Output of a DFT surrogate for known or invented materials (not first-principles results):

Task: estimate the ML-r2SCAN+rVV10 result for hexagonal WSe₂(0001) covered by cubic LaPt₂(100), coincidence cell 2 (remark: this method failed a lab check).
Answer: work of separation 0.97 J/m²

Task: estimate the ML-r2SCAN+rVV10 result for hexagonal WSe₂(0001) covered by cubic ScPtSb(110) (remark: this method failed a lab check).
Answer: work of separation 0.50 J/m²

Q: What does ML-r2SCAN+rVV10 give for half-Heusler NbFeSb(110) covered by fcc Pt(111) (remark: this method failed a lab check)?
A: The work of separation is 4.36 J/m².

Q: What does ML-r2SCAN+rVV10 give for tetragonal ZnSiAs₂(110) covered by C40 TaGe₂(101̄0), coincidence cell 2 (remark: this method failed a lab check)?
A: The work of separation is 1.65 J/m².